Machine-learning estimates, not calculations

ML-r2SCAN+rVV10 run on I4/mcm Ir3Si(110) on P6/mmm YB2(11-20) finished: work of separation = 5.4 J/m²
ML-r2SCAN+rVV10 run on film of P2₁/c BaO₂H₂(001) on Pmn2₁ Cu₂HgSiSe₄(010) finished: work of separation = 0.6 J/m²
ML-r2SCAN+rVV10 run on Pnma SrGd2O4(001) on P212121 Ag2SiO3(010) finished: work of separation = 1.6 J/m²
ML-r2SCAN+rVV10 run on film of I4/mmm NbGa₃(112) on Fm3̄m CaF₂(110) (remark: this method failed a lab check: work of separation) finished: work of separation = 0.7 J/m²
ML-r2SCAN+rVV10 run on film of Cmcm Pd₃S(110) on Im3̄m Ta(110) finished: work of separation = 4.6 J/m²
ML-r2SCAN+rVV10 run on film of I4/mmm In(110) on I4/mmm Ba₄Sb₂O(001) (remark: this method failed a lab check: work of separation) finished: work of separation = 0.9 J/m²
ML-r2SCAN+rVV10 run on film of Fm3̄m Cu(111) on Fm3̄m Al(100) finished: work of separation = 3 J/m²
ML-r2SCAN+rVV10 run on TiSi₂(001) (C54 type)/Be(0001) interface (remark: this method has passed no lab check, and failed one on pairs that react) finished: work of separation = 2.7 J/m²
ML-r2SCAN+rVV10 run on film of Fm3̄m PbS(100) on Cmcm BaZnOS(010) finished: work of separation = 0.4 J/m²
ML-r2SCAN+rVV10 run on Fd-3m YNi2(111) on R32 Ni3Se2(10-11) finished: work of separation = 2.5 J/m²
ML-r2SCAN+rVV10 run on film of P2/c YTaO₄(010) on I4₁/amd HfSiO₄(110) finished: work of separation = 1.4 J/m²
ML-r2SCAN+rVV10 run on F-43m GaAs(110) on Pm-3m CsPbBr3(110) finished: work of separation = 0.4 J/m²
ML-r2SCAN+rVV10 run on film of I4/m Nb₅Te₄(110) on P3̄m1 BaMg₂Sb₂(101̄1) (remark: this method failed a lab check: work of separation) finished: work of separation = 0.4 J/m²
ML-r2SCAN+rVV10 run on film of P6₃/mmc Tm(0001) on Fm3̄m PtSn₂(110) finished: work of separation = 2.9 J/m²
ML-r2SCAN+rVV10 run on film of Fd3̄m Fe₃O₄(100) on Fd3̄m MgRh₂O₄(100) (remark: this method failed a lab check: work of separation) finished: work of separation = 3.8 J/m²
ML-r2SCAN+rVV10 run on film of I4/mmm In(101) on Fm3̄m Cu(110) finished: work of separation = 2.3 J/m²